1. orthorhombic YTaO4 [Ima2, orthorhombic]: ML-HSE06 hybrid DFT estimated SOC-corrected band gap 5.1 eV
2. NiAl(110) on B-terminated AlB2(10−14): ML-r2SCAN+rVV10 (remark: this method failed a lab check) contact angle (CA) 71 deg